formula & space group & system & method & remark & result \\
\hline
4H-SiC covered by a-Y0.8Sm0.2O1.5 & - & - & ML-r²SCAN with hybrid band edges & a learned potential made the glass; this method failed a lab check; 4f levels left out & electron barrier -0.2 eV \\
AlP/Ge heterojunction, strained to In0.25Ga0.75As (001) & - & - & ML-HSE06 with spin–orbit coupling & this method failed a lab check & hole barrier from the first layer into the second -1.4 eV \\
Fe3Ag/a-Al2O3 & - & - & ML-DFT (r2SCAN) & a learned potential made the glass & unrelaxed work of separation 0.8 J/m² \\
a-Ge0.36Te0.39S0.25 & - & - & ML-r²SCAN+rVV10 & a learned potential made the glass & Young's modulus 22 GPa \\
a-In0.16Ga0.09Te0.75 & - & - & ML-r²SCAN+rVV10 & a learned potential made the glass & Young's modulus 23 GPa \\
FrK2TaTe4 & Cmm2 & - & ML-r²SCAN+rVV10 & - & shear modulus 5 GPa \\
P2O5 & P21/m & - & ML-r²SCAN, quasi-harmonic to first order & - & mean linear thermal expansion at 300 K by r2SCAN 15 10⁻⁶/K \\
TlBeBF4 & P21/m & - & ML-DFT (r2SCAN) & - & mean electron mass 0.8 electron masses \\
RbNa2TlCl4 & Imma & - & ML-hybrid DFT (HSE06) & - & estimated band gap 4.6 eV \\
MgZrAs2Se6 & P-31m & - & ML-r²SCAN+rVV10 & - & mean electron mass 0.5 electron masses \\
amorphous Al40La36Si13Hf11 oxynitride with 25% N & - & - & ML-r²SCAN+rVV10 & a learned potential made the glass & Young's modulus 107 GPa \\
MgGeB2O6 & R3m & - & ML-hybrid DFT (HSE06) & - & electronic permittivity 3.0 \\
Ca2ScPO6 & Pc & point defect Co_Sc & ML-r²SCAN with HSE06 band edges & further charges may be stable & transition level above valence band (+1/0) 1.2 eV \\
CuV3(PO4)4 & Pm & - & ML-r²SCAN+U & - & bulk modulus 62 GPa \\
CuMoO3F2 & P21/m & point defect V_Mo^×, molybdenum chemical potential at its upper limit & ML-DFT (r2SCAN) & - & defect formation energy 12.6 eV \\
PbAlF5 & P212121 & (100) surface & ML-DFT (r2SCAN) & - & ionization potential 8.1 eV \\
Cd on amorphous HfSiO4 with 7 O/nm² between them & - & - & ML-DFT (r2SCAN) & a learned potential made the glass & unrelaxed work of separation 2.2 J/m² \\
a-Al0.54B0.39Hf0.07O1.535 & - & - & ML-r²SCAN with HSE06's shift & a learned potential made the glass; this method failed a lab check & estimated Tauc gap 6.3 eV \\
amorphous Te49Se51 & - & - & ML-r²SCAN+D3 & a learned potential made the glass & formation energy 0.1 eV/atom \\
CoSi2(111)/single-layer GeS junction & - & - & ML-r²SCAN+rVV10 & - & unrelaxed work of separation 1.2 J/m² \\
La6HfMgTe3O10 & R3 & - & ML-DFT (r2SCAN) & - & estimated band gap 0.9 eV \\
NbTaO5 & P21/c & - & ML-hybrid DFT (HSE06) & - & estimated band gap 4.0 eV \\
YbFeGe & C2/m & (001) surface & ML-DFT (r2SCAN) & - & work function 2.6 eV \\
Pb3Zn3TeO6(PO4)2 & P321 & - & ML-DFT (r2SCAN) & - & hole mass 4 m_e \\